Estimated by a model fitted to DFT

Im-3m Mo(100)/I4/mcm RbN3(101) interface by ML-estimated r2SCAN+rVV10 (remark: this method failed a lab check: work of separation) → work of interfacial separation 0.7 J/m2
R-3 CrGeTe3(0001)/Fm-3m BaF2(111) interface by ML-estimated r2SCAN+rVV10 → work of interfacial separation 0.2 J/m2
NbO(110) covered by Y(0001) by ML-estimated r2SCAN+rVV10 (remark: this method has passed no lab check, and failed one on pairs that react) → work of separation (WoS) 3.3 J/m2
P6/mmm HfB2(11-20)/P43212 ZnP2(001) interface by ML-estimated r2SCAN+rVV10 (remark: this method failed a lab check: work of separation) → work of interfacial separation 2 J/m2
P-3m1 PtSe2(0001) on C2/m NbSb2(10-1) by ML-estimated r2SCAN+rVV10 → work of interfacial separation 0.4 J/m2
Fm-3m DyH2(111) on R-3 ScCl3(0001) by ML-estimated r2SCAN+rVV10 (remark: this method failed a lab check: work of separation) → work of interfacial separation 0.5 J/m2
LaOCl(001) covered by Ce(001) by ML-estimated r2SCAN+rVV10 (remark: this method failed a lab check: a work of adhesion's change between two substrates) → work of separation (WoS) 0.8 J/m2
Ta2O5(100) covered by Rh(111) by ML-estimated r2SCAN+rVV10 (remark: this method failed a lab check: a work of adhesion's change between two substrates) → work of separation (WoS) 1.3 J/m2
P63/mcm Hf5Ge3(0001) on R-3m RbErS2(0001) by ML-estimated r2SCAN+rVV10 (remark: this method failed a lab check: work of separation) → work of interfacial separation 0.8 J/m2
Fm-3m Co2FeAl(111)/I4/m Nb5Se4(100) interface by ML-estimated r2SCAN+rVV10 → work of interfacial separation 2.4 J/m2
P63/mmc MoSe2(0001)/Pm-3m CsPbCl3(110) interface by ML-estimated r2SCAN+rVV10 → work of interfacial separation 0.2 J/m2
I4/mcm Hf2Ge(211) on I41/amd HfSiO4(101) by ML-estimated r2SCAN+rVV10 (remark: this method failed a lab check: work of separation) → work of interfacial separation 1.7 J/m2
R-3 BaSnF6(01-12)/Fd-3m Gd2Ti2O7(110) interface by ML-estimated r2SCAN+rVV10 → work of interfacial separation 0.9 J/m2
Pmmm KAuO2(010) on F-43m TiNiSn(110) by ML-estimated r2SCAN+rVV10 → work of interfacial separation 0.4 J/m2
P63/mmc Ru(10-10)/P213 CoSi(100) interface by ML-estimated r2SCAN+rVV10 → work of interfacial separation 4.6 J/m2
Fm-3m BaO(100)/I-42d AgGaS2(110) interface by ML-estimated r2SCAN+rVV10 → work of interfacial separation 0.7 J/m2